Approximate values: calculated results with some random noise added.

The approximate r²SCAN number for the unrelaxed interfacial separation energy per unit area of crystalline Mo3Mg on amorphous HfO2 (remark: a learned potential made the glass) is about 2.44 J/m^2.
The migration barrier in all three dimensions that approximate r²SCAN assigns to Mo migration by the vacancy mechanism in TiSi2 (Fddd, C54, on Ti's site, paired with a vacancy of Ti) (remark: In r2SCAN the search met a form with two or more host atoms on other elements' sites, 1.2 eV under the path's top) is 5.21 eV.
At the approximate r2SCAN (VASP, relaxed) level, the electron barrier height shift for the amorphous Ti$_{0.50}$(Si,Ge)0.50 contact to Si$_{0.5}$Ge$_{0.5}$ with Si replaced by B at film site 4 (neighbouring atoms 3 Ti, 1 Ge and 2 Si, wide sample 9) is about 0.04 eV.
Applied to Zn in place of Ge or Si at the interface of Si0.5Ge0.5 on Si(110) (1.19×10¹⁴ per cm²) (remark: the alloy is an ordered stand-in), approximate r²SCAN gives the E(Si site, interior of Si) − E(main interface site) as 0.46 eV.
Note on vacancy-assisted diffusion of substitutional aluminum on zirconium sites in monoclinic zirconia (P2$_1$/c, monoclinic, q=-5) (remark: The guest and the vacancy have formal charges of one sign, so they may repel, and be kept together only by the definition): energy barrier for migration along [0 0 1] with approximate HSE06 is 1.91 eV.
Going by approximate r²SCAN, the three-dimensional diffusion barrier (upper limit) for He migration by the interstitial mechanism in InGaAs2 (P-4m2, ordered zinc-blende, charge 0) should be 1.04 eV.
Going by approximate r2SCAN (VASP, relaxed, k points: 3), the bulk-to-site segregation energy for P substituting for Si in the film (site 8, 4 Ti and 5 Si neighbors) of the amorphous Ti$_{0.50}$Si$_{0.50}$/Si contact (wide sample 4) should be about -0.6 eV.
Q: What is the approximate HSE06+SOC VBM of the first layer relative to the second layer for an InGaAs (In content 31.25%)/InGaAs (In content 50%) heterostructure on a (001) InP substrate? A: about 0.11 eV.
Result for a GaSb/AlGaSb (Al content 31.25%) heterostructure on a (001) GaSb substrate, approximate HSE06+SOC level, CBM of the second layer relative to the first layer: 0.35 eV.
